SrAc2H4S2 in I4/mmm | ML-r2SCAN, averaged at 300 K, over all directions | mean hole effective mass mh*: 0.52 m_0
K2CrP2S7 in P-1 | ML-r2SCAN+rVV10 | mh: 8.2 m_0
MgMn2GeO6 in P1 | ML-r2SCAN+U | mh: 2.07 m_0
NaKCaCl4 in Imma | ML-r2SCAN meta-GGA | mh: 3.9 m_0
SrY2PtO6 in P21/c | ML-r2SCAN meta-GGA | mh: 2.54 m_0
Li2AlBTe4 in I-4 | ML-r2SCAN meta-GGA | mh: 0.59 m_0
ordered Ga0.5Al0.5Te in Cm | ML-r2SCAN+rVV10 | mh: 0.46 m_0
Na6MgH8 in Fm-3m | ML-r2SCAN meta-GGA | mh: 2.53 m_0
Sr3BiSbI3 in C2 | ML-r2SCAN+rVV10 | mh: 1.32 m_0
Rb3Mg2Br2F5 in P1 | ML-r2SCAN+rVV10 | mh: 4.4 m_0
YInS2 in R-3m | ML-HSE06 with spin-orbit coupling where it matters, averaged at 300 K, over all directions | avg. mh* at the HSE06 level: 0.296 m_0
HfO(SeO3) in C2/c | ML-r2SCAN meta-GGA | mh: 2.10 m_0
KSr3IrO6 in R-3c | ML-r2SCAN meta-GGA | mh: 4.9 m_0
RbHo2Cu3S5 in Cmcm | ML-r2SCAN meta-GGA | mh: 1.19 m_0
Tl3Co2F7 in C2 | ML-r2SCAN+U | mh: 20.0 m_0
MgMnTi3O8 in P6/mmm | ML-r2SCAN+U | mh: 9.1 m_0
LuSbTe in Pnma | ML-r2SCAN+rVV10 | mh: 0.312 m_0
AsOCl2 in Pnna | ML-r2SCAN+rVV10 | mh: 5.4 m_0
Li5Ag10Rh3O12 in P-1 | ML-r2SCAN meta-GGA | mh: 4.0 m_0
YScWN4 in Pnma | ML-r2SCAN meta-GGA | mh: 1.21 m_0
C40H24F4N2O8Al2 in P-1 | ML-r2SCAN+rVV10 | mh: 10.2 m_0
Ca3SnSe4 in Pmn21 | ML-r2SCAN+rVV10 | mh: 0.40 m_0
Rb2BiPuSe4 in P2/m | ML-r2SCAN+rVV10 | mh: 3.5 m_0
Sr4La2RuSbO12 in C2/m | ML-r2SCAN meta-GGA | mh: 6.3 m_0